Surrogate-model predictions

compound	theory	work of separation [J/m²]
Fm-3m NdSb(100) on P213 CoSi(111)	ML-r2SCAN+rVV10	2.37